Machine-learning estimates, not calculations

ML-estimated r²SCAN+rVV10 run on cubic ScPd3 (110) with a rhombohedral Ti5Al2C3 (0001) overlayer finished: work of separation = 4.34 J/m²
ML-estimated r²SCAN+rVV10 run on orthorhombic YGe3 (010) with a body-centered tetragonal In (001) overlayer finished: work of separation = 1.63 J/m²
ML-estimated r²SCAN+rVV10 run on tetragonal CuAl2 (211) with a cubic MgAu (110) overlayer finished: work of separation = 2.02 J/m²
ML-estimated r²SCAN+rVV10 run on trirutile ZnSb2O6 (100) with a rock-salt NaH (100) overlayer finished: work of separation = 0.67 J/m²
ML-estimated r²SCAN+rVV10 run on hexagonal Nb3Te4 (10-10) with a cubic LaS (100) overlayer finished: work of separation = 1.11 J/m²
ML-estimated r²SCAN+rVV10 run on rhombohedral GaF3 (0001) with an orthorhombic FeAl3Si2 (110) overlayer (remark: this method failed a lab check: work of separation) finished: work of separation = 2.26 J/m²
ML-estimated r²SCAN+rVV10 run on hexagonal GaN (10-10) with a tetragonal YSi2 (001) overlayer (remark: this method failed a lab check: work of separation) finished: work of separation = 1.86 J/m²
ML-estimated r²SCAN+rVV10 run on Fm-3m CdO(100) on Pm-3m TlCl(100) finished: work of separation = 0.33 J/m²
ML-estimated r²SCAN+rVV10 run on I4/mmm MoSi2(001) on Pnma TiSi(001) finished: work of separation = 2.94 J/m²
ML-estimated r²SCAN+rVV10 run on orthorhombic LiC (011) with a cubic BaS (100) overlayer finished: work of separation = 0.49 J/m²
ML-estimated r²SCAN+rVV10 run on fcc Cu (110) with a B2 HoMg (110) overlayer finished: work of separation = 2.89 J/m²
ML-estimated r²SCAN+rVV10 run on rhombohedral Sb2Te3 (0001) with a trigonal MgI2 (01-11) overlayer finished: work of separation = 0.21 J/m²
ML-estimated r²SCAN+rVV10 run on monoclinic Nb2Se3 (10-1) with a B2 TiTc (110) overlayer finished: work of separation = 2.18 J/m²
ML-estimated r²SCAN+rVV10 run on film of CuZn (110) on PdSi (111) (MnP structure) (remark: this method has passed no lab check, and failed one on pairs that react) finished: work of separation = 2.38 J/m²
ML-estimated r²SCAN+rVV10 run on orthorhombic BaMgF4 (010) with an orthorhombic Ru2Si (010) overlayer (remark: this method failed a lab check: work of separation) finished: work of separation = 0.54 J/m²
ML-estimated r²SCAN+rVV10 run on film of Ca (111) on TiO2-ended SrTiO3 (001) (cubic perovskite structure) (remark: this method failed a lab check: a work of adhesion's change between two substrates) finished: work of separation = 2.44 J/m²
ML-estimated r²SCAN+rVV10 run on tetragonal Pb2ZrTiO6 (110) [perovskite (100)] with a hexagonal WC (10-10) overlayer (remark: this method failed a lab check: work of separation) finished: work of separation = 1.4 J/m²
ML-estimated r²SCAN+rVV10 run on I41/amd Sn(101) on P-3m1 AgScSe2(0001) (remark: this method failed a lab check: work of separation) finished: work of separation = 1.12 J/m²
ML-estimated r²SCAN+rVV10 run on tetragonal TaO2 (101) with a trigonal Ag2F (10-10) overlayer finished: work of separation = 2.01 J/m²
ML-estimated r²SCAN+rVV10 run on tetragonal BaCu2O2 (001) with a CsCl-type PrCd (100) overlayer (remark: this method failed a lab check: work of separation) finished: work of separation = 2.7 J/m²
ML-estimated r²SCAN+rVV10 run on hexagonal Mo2GaC (0001) with a CsCl-type TmTl (111) overlayer finished: work of separation = 3.23 J/m²
ML-estimated r²SCAN+rVV10 run on tetragonal TiAl (001) with a cubic ZrIr3 (111) overlayer finished: work of separation = 5.48 J/m²
ML-estimated r²SCAN+rVV10 run on orthorhombic BaZnF4 (110) with an orthorhombic ScAlN2 (100) [wurtzite (11-20)] overlayer finished: work of separation = 1.45 J/m²
ML-estimated r²SCAN+rVV10 run on film of CoAl (110) on W-ended WC (0001) (tungsten carbide structure) (remark: this method has passed no lab check, and failed one on pairs that react) finished: work of separation = 4.86 J/m²
ML-estimated r²SCAN+rVV10 run on I41md NbAs(101) on I-42d CuInTe2(103) (remark: this method failed a lab check: work of separation) finished: work of separation = 1.77 J/m²
ML-estimated r²SCAN+rVV10 run on tetragonal CoPt (100) with a cubic PtSn2 (111) overlayer finished: work of separation = 2.5 J/m²
ML-estimated r²SCAN+rVV10 run on tetragonal Bi2OS2 (001) with a NiAs-type RhTe (10-10) overlayer (remark: this method failed a lab check: work of separation) finished: work of separation = 0.33 J/m²
ML-estimated r²SCAN+rVV10 run on half-Heusler ZrCoBi (110) with an orthorhombic GeS (100) overlayer finished: work of separation = 1.27 J/m²
ML-estimated r²SCAN+rVV10 run on orthorhombic SrCaSi (001) with a rhombohedral CaCO3 (10-14) overlayer finished: work of separation = 0.94 J/m²
ML-estimated r²SCAN+rVV10 run on orthorhombic Sr3P4 (110) with a tetragonal TiAl (110) overlayer (remark: this method failed a lab check: work of separation) finished: work of separation = 1.43 J/m²
ML-estimated r²SCAN+rVV10 run on P21212 Pd7Se4(010) on P63/mmc Os(10-11) finished: work of separation = 3.34 J/m²
ML-estimated r²SCAN+rVV10 run on Fm-3m Al(111) on Pm-3m YbPd(111) finished: work of separation = 3.06 J/m²